Surrogate-model predictions

Calculations on Mg(10-11) on a Ti5Te4(100) substrate with ML-predicted r2SCAN+rVV10 yield an ideal work of separation (W_sep) of 0.6 J/m2.

Calculations on Ni(001) bonded to Pt-ended PtCoO2(0001) with ML-predicted r2SCAN+rVV10 (remark: this method has passed no lab check, and failed one on pairs that react) yield a separation work of 5.8 J/m2.

With ML-predicted r2SCAN+rVV10, we obtain for Fd-3m MgCu2(110) on P6/mmm SrAg5(0001) an ideal work of separation (W_sep) of 2.2 J/m2.

Calculations on Pb2OClF(001) on a tetragonal GeO2(101) substrate with ML-predicted r2SCAN+rVV10 yield an ideal work of separation (W_sep) of 1 J/m2.

Calculations on NbB2(0001) on a Hf5Al3N(10-10) substrate with ML-predicted r2SCAN+rVV10 yield an ideal work of separation (W_sep) of 4.4 J/m2.

Calculations on TaSb2(20-1) on a LaMg3(100) substrate with ML-predicted r2SCAN+rVV10 yield an ideal work of separation (W_sep) of 2.1 J/m2.

With ML-predicted r2SCAN+rVV10, we obtain for Pt2B(10-10) on a MoC(11-20) substrate an ideal work of separation (W_sep) of 4.5 J/m2.

With ML-predicted r2SCAN+rVV10, we obtain for CuAlTe2(103) on a BaMg2Sb2(10-11) substrate an ideal work of separation (W_sep) of 0.5 J/m2.

Calculations on Mo2B(211) on an YGe3(001) substrate with ML-predicted r2SCAN+rVV10 yield an ideal work of separation (W_sep) of 3.1 J/m2.

With ML-predicted r2SCAN+rVV10, we obtain for Sn(110) on a Na3OCl(110) substrate (remark: this method failed a lab check: work of separation) an ideal work of separation (W_sep) of 0.6 J/m2.

Calculations on Er(10-11) on a HfB2(0001) substrate with ML-predicted r2SCAN+rVV10 yield an ideal work of separation (W_sep) of 4.7 J/m2.

With ML-predicted r2SCAN+rVV10, we obtain for cubic TaN(100) on a Cs2TeBr6(100) substrate (remark: this method failed a lab check: work of separation) an ideal work of separation (W_sep) of 0.3 J/m2.